Neural-network predictions for materials that may not exist.

InGaAs (In fraction 0.625)/InGaSb (In fraction 0.125) interface grown on InP(001) by ML-HSE06 with spin–orbit coupling (remark: this method failed a lab check) => hole barrier from the first layer into the second -0.9 eV
K2Co(ZrO3)2 (C2/m) by ML-r2SCAN+U and HSE06 => static dielectric constant 14
LaPd9Sb2 (P4/mmm) by ML-r2SCAN => formation energy -0.5 eV per atom
BiIn2GaS6 (P21/m), Ga-site Au (AuGa) by ML-HSE06 (remark: further charges may be stable) => transition level above valence band (0/-1) 1.5 eV
Ti4Ta4Sc3 (C2/m) by ML-r2SCAN => plasma frequency 2.4 eV
non-crystalline Mg63Se16S13Ta8 by ML-r2SCAN (remark: a learned potential made the glass) => static dielectric constant 13
Zr3PbB5 (P-6m2), boron–lead anti-site defect pair, charge: 0 by ML-r2SCAN => energy to exchange two nearby atoms 4.9 eV
amorphous Si49Al33La18 oxynitride with 34% N by an ML model of a learned potential => density 3.6 g/cm³
Sr2ZrWO6 (P-1) by ML-HSE06 => electronic permittivity 5.0
Mg2InAg2TeSe6 (I-4) by ML-r2SCAN+rVV10 => formation energy -0.6 eV per atom
NiS2O5 (C2/c) by ML-HSE06 => electronic permittivity 3.1
Cr3Si/Cd2SeTe(110) interface by ML-r2SCAN => interface energy 2.1 J/m²
C (Pnnm), (011) surface by an ML model of the study of adsorption in HSE06+D4 (starting from r2SCAN's structures) => adsorption energy of O by HSE06+D4 0.8 eV
V2Cr2TeSe (Immm) by ML-r2SCAN => formation energy -0.3 eV per atom
La3Sn7/AlN(0001) interface by ML-r2SCAN with HSE06 band edges (remark: this method failed a lab check) => electron barrier 2.3 eV
Mn2Pd5 (P-1) by ML-r2SCAN => phonon-limited resistivity at 300 K 23 μΩ cm
W3Hf2C4 (0001) surface (P63/mmc) by an ML model of the study of adsorption in HSE06 (starting from r2SCAN's structures) => adsorption energy of Cl by HSE06 -2.4 eV
C12H22O4 (P-1) by ML-r2SCAN (remark: without LO-TO splitting) => highest zone-center phonon 3160 cm⁻¹
Ni47Ge16Si (I4/mmm) by ML-r2SCAN => formation energy -0.2 eV per atom
monolayer BiOCl on 1T-TaS2 by ML-r2SCAN+rVV10 => unrelaxed work of separation 0.2 J/m²
Tl2Rh2USe6 (C2/m) by ML-r2SCAN+rVV10 => plasma frequency 1.1 eV
Sr2Ge3O8 (C2) by ML-r2SCAN => formation energy -2.3 eV per atom
CH2ZnN5 (P21/c) by ML-r2SCAN+rVV10 => estimated band gap 3.9 eV
RuAl(110)/berlinite-type AlPO4(10−12) by ML-r2SCAN+rVV10 with HSE06 band edges => electron barrier 2.9 eV